Q: What does ML-r2SCAN give for Tb2Al in P4/mmm, No. 123?
A: The formation enthalpy is -0.29 eV/atom.